Approximate values from a learned model (not first-principles results):

With ML-r²SCAN, we obtain for Pb₃LiSrI₂Cl₇ (space group Cm) a K_0 of 16 GPa.
Calculations on Y₇Sr₈Sb₂Te₆S₂ (space group P1) with ML-r2SCAN+rVV10 yield a K_0 of 48 GPa.
With ML-r²SCAN, we obtain for GeCr₄Se₈ (space group R3̄m) a K_0 of 44 GPa.
Calculations on ThGeS (space group I4/mmm) with ML-r²SCAN yield a K_0 of 106 GPa.
Calculations on Cu₅GaTaNa₃O₁₀ (space group P2) with ML-r2SCAN+U yield a K_0 of 108 GPa.
With ML-r²SCAN, we obtain for MgTi₅Ta₆ (space group Immm) a K_0 of 137 GPa.
Calculations on KP₂HS₆ (space group Pc) with ML-r2SCAN+rVV10 yield a K_0 of 14 GPa.
With ML-r²SCAN, we obtain for TaFe27Si26 (space group Pm-3m) a K_0 of 276 GPa.